Estimated by a model fitted to DFT

[ML-predicted HSE] baddeleyite-type HfO2, complex formed by beryllium replacing hafnium and lanthanum replacing hafnium (BeHf–LaHf): pair binding energy (> 0 is attractive) for Be_Hf• + La_Hf× -> (Be_Hf–La_Hf)• = 1.73 eV